ML estimates for possibly hypothetical materials (not calculations)

Q: What does ML-r²SCAN+rVV10 give for a two-layer La2GeBr2 slab (remark: this method failed a lab check)?
A: The work of separation is 0.204 J/m².

Task: estimate the ML-r²SCAN+rVV10 result for a two-layer BiGa2Te6 slab (remark: this method failed a lab check).
Answer: work of separation 0.313 J/m²

Task: estimate the ML-r²SCAN+rVV10 result for a two-layer AgTeI slab (remark: this method failed a lab check).
Answer: work of separation 0.276 J/m²

Task: estimate the ML-r²SCAN+rVV10 result for a two-layer Na2WSe4 slab (remark: this method failed a lab check).
Answer: work of separation 0.242 J/m²